Neither calculated nor measured, every value below is a machine-learned model's estimate of what the named method would find. Some random noise has been added.

The surrogate r2SCAN meta-GGA result for the minimum segregation energy (interface minus semiconductor interior, at the most favourable site) of interstitial vanadium at the interface that Ge(110) forms with NiAl (CsCl type) (remark: an idealized interface) is -2.92 eV.
According to surrogate r2SCAN meta-GGA, the relaxed separation work for an interface holding silicon at 11.3 atoms per nm² between Sr(111) and Ta-terminated ε-Fe2N-structured Ta₂N(10-11) (remark: not checked against measurements) equals 2.13 J/m2.
Using surrogate HSE06 hybrid DFT, we find that the binding energy of the complex (neutral pair from neutral constituents, isolated defects minus complex) for N on O's site next to interstitial B in ZrSiO4 (I41/amd) is 5.5 eV.
Going by surrogate HSE06 hybrid DFT, the E$_{b}$ for neutral pair from neutral constituents (energy cost of separating the pair) for As on Al's site next to Bi on O's site in theta-Al2O3 (C2/m) should be about 4.7 eV.
With exchange and correlation described by surrogate r2SCAN meta-GGA, the relaxed work of adhesion for an interface holding 9.3 hydrogen atoms per square nanometre between Ni(001) and matlockite-structured BiOCl(001) (remark: not checked against measurements) is 0.2 J/m2.
For reference, the surrogate r2SCAN meta-GGA bulk-to-interface transfer energy (dopant energy at the best interface site minus that in the semiconductor) for the Mo₃Ge/SiGe(110) interface with a single manganese interstitial (remark: an idealized interface) is about -2.6 eV.
For the capture energy (drop in energy on adding one neutral interstitial to the neutral cluster) of diamond-cubic Ge (Fd-3m) containing interstitial hydrogen attached to the dopant-decorated vacancy Si2V, surrogate HSE06 hybrid DFT yields 1.8 eV.
Within the surrogate HSE06 hybrid DFT approximation, the binding energy for neutral pair from neutral constituents (energy released on pairing) for Ru at an interstitial site next to Ge-site O (Ru_i–O_Ge) in zinc-blende SiGe (alloy in an ordered configuration) takes the value 1.5 eV.
System: phosphorus occupying one Si site at the buried interface of NbPt₂-covered SiGe(110) (remark: an idealized interface); functional: surrogate r2SCAN meta-GGA; dopant segregation energy (positive if the dopant prefers the semiconductor interior to every interface site): -1.24 eV.
